Estimated by a model fitted to DFT

With ML-predicted HSE06, we obtain for the Cu-O pair (Cu_{Hf}–Oᵢ) in monoclinic HfO₄Zr (Pc) (ordered alloy) (remark: shallow levels aren't counted) an E(4-/2-) - E_VBM of 2.64 eV.